Learned estimates of DFT results (not first-principles results)

With ML-r2SCAN+rVV10, we obtain for melt-quenched amorphous silicon aluminum zirconium oxynitride (Al/(Si+Al+Zr) = 0.15, Zr/(Si+Al+Zr) = 0.1, N/(N+O) = 0.26) (remark: a learned potential made the glass) a mean coordination of the cations of 4.19. Calculations on melt-quenched amorphous Si0.55B0.29Zn0.13Ca0.03O1.7 with ML-r2SCAN+rVV10 (remark: a learned potential made the glass) yield a mean coordination of the cations of 3.74. Calculations on melt-quenched amorphous Ti0.65Si0.18Ba0.17O1.83 with ML-r2SCAN+rVV10 (remark: a learned potential made the glass) yield a mean coordination of the cations of 5.74. Calculations on melt-quenched amorphous Sn0.43In0.42Al0.15O1.71 with ML-r2SCAN+rVV10 (remark: a learned potential made the glass) yield a mean coordination of the cations of 5.62. Calculations on melt-quenched amorphous Al0.51Hf0.34Bi0.15O1.67 with ML-r2SCAN+rVV10 (remark: a learned potential made the glass) yield a mean coordination of the cations of 5.32. With ML-r2SCAN+rVV10, we obtain for amorphous Te79Ti12Si9 oxide (remark: a learned potential made the glass) a mean coordination of the cations of 4.21. With ML-r2SCAN+rVV10, we obtain for melt-quenched amorphous Ti0.83Hf0.11Ta0.06O2.03 (remark: a learned potential made the glass) a mean coordination of the cations of 5.78. With ML-r2SCAN+rVV10, we obtain for melt-quenched amorphous Si0.49Te0.42Ta0.09O2.04 (remark: a learned potential made the glass) a mean coordination of the cations of 4.15. With ML-r2SCAN+rVV10, we obtain for melt-quenched amorphous silicon boron oxynitride (B/(Si+B) = 0.44, N/(N+O) = 0.5) (remark: a learned potential made the glass) a mean coordination of the cations of 3.52. Calculations on melt-quenched amorphous In0.68Si0.2Sn0.12O1.66 with ML-r2SCAN+rVV10 (remark: a learned potential made the glass) yield a mean coordination of the cations of 5.35. Calculations on melt-quenched amorphous Ge0.46B0.25Al0.23Si0.06O1.76 with ML-r2SCAN+rVV10 (remark: a learned potential made the glass) yield a mean coordination of the cations of 3.88. Calculations on amorphous Sn47Si47W6 oxide with ML-r2SCAN+rVV10 (remark: a learned potential made the glass) yield a mean coordination of the cations of 4.78.